{"formula": "NaNi2AlO6", "sg": "C2/m", "xc": "ML-r2SCAN meta-GGA", "static dielectric constant": 9}
{"formula": "V6AsPO20", "sg": "C2", "xc": "ML-r²SCAN+rVV10", "static dielectric constant": 9}
{"formula": "BeCl2", "sg": "P213", "xc": "ML-PBE0", "static dielectric constant": 3.9}
{"formula": "RbAc(SO4)2", "sg": "P-1", "xc": "ML-r2SCAN meta-GGA", "static dielectric constant": 8}
{"formula": "Pb4W2O9", "sg": "P-3c1", "xc": "ML-r2SCAN meta-GGA", "static dielectric constant": 27}
{"formula": "CaLa2Se4", "sg": "I-42d", "xc": "ML-r²SCAN and r²SCAN+rVV10", "static dielectric constant": 20}
{"formula": "Cu2FeSiS4", "sg": "Pbcn", "xc": "ML-HSEsol", "static dielectric constant": 9}
{"formula": "Mg2CoNb2O8", "sg": "C2/c", "xc": "ML-r²SCAN, with HSE06's ε∞", "static dielectric constant": 16}
{"formula": "Cs2Ce2TeS3", "sg": "P3m1", "xc": "ML-r²SCAN and r²SCAN+rVV10", "static dielectric constant": 12}
{"formula": "RhMnGeO5", "sg": "P-1", "xc": "ML-r²SCAN+U and HSE06", "static dielectric constant": 12}
{"formula": "Ca2VO4Br", "sg": "Pbcm", "xc": "ML-r²SCAN and HSE06", "static dielectric constant": 10}
{"formula": "copper antimony ditelluride", "sg": "Cmc21", "xc": "ML-r²SCANh", "static dielectric constant": 58}